Estimates, from a fitted model

# ML-estimated band gap energy [eV]; ML-estimated relative permittivity
CsK$_{1.8}$Li$_{0.2}$BiCl$_6$ 3.29 9.8
BiOBr$_{0.83}$I$_{0.17}$ 2.13 42.1
MnTl$_2$Ga$_2$Se$_5$ 1.86 15.0
BaTl$_6$W$_2$O$_{10}$ 2.93 19.9
EuWO$_3$ 0.62 24.0
TlIn$_2$CuSe$_4$ 1.13 16.0
Rb$_3$Sb$_{1.9}$Bi$_{0.1}$Br$_9$ 2.42 13.9
Ge$_{0.7}$C$_{0.3}$ 1.13 12.8
In$_{0.72}$Ga$_{0.28}$P 1.68 12.2
Hg$_3$PSe$_4$Br 2.25 19.1
Ba(AlSe$_2$)$_2$ 4.19 8.7
K$_{1.5}$Cs$_{0.5}$Hg$_3$Sn$_2$S$_8$ 2.48 13.0
Rb$_2$Ho$_3$AgSe$_6$ 2.10 12.3
SmBiSSeO 0.58 64
FeSbTe 0.17 34.2
Gd2SeCl4 3.92 12.1
In2TlAgSe4 1.30 20.6
Rb$_4$Bi$_2$S$_5$ 1.90 12.6
ZnPbN$_2$ 0.74 16.4
Cu$_{0.224}$Ag$_{0.096}$Bi$_2$Se$_3$ 0.67 58
Ga1.5Sb0.5Te0.15 0.69 25.6
Rb$_3$PtI$_7$Cl$_2$ 1.27 7.9
Gd$_{0.59}$Sc$_{1.41}$Se$_3$ 1.09 21.5
CrGaSe2.85O0.15 (Pnma) 1.33 11.4
Cu$_{0.98}$Zn$_{1.02}$O 1.78 12.9
Tl$_2$NiGeSe$_4$ 0.97 26.1
ErWTeO$_6$ 3.54 17.3
Mg$_2$PbI$_4$Br$_2$ 3.23 10.6
Cs$_2$MoI$_6$O$_{18}$ 3.13 13.7
BeTe$_3$Hg$_2$ 0.91 15.6
Zn$_9$In$_6$Ag$_4$O$_{20}$ 2.55 10.1
Cs$_2$Ga$_6$Ge$_{2.82}$Si$_{0.18}$Te$_{14}$ 1.23 13.3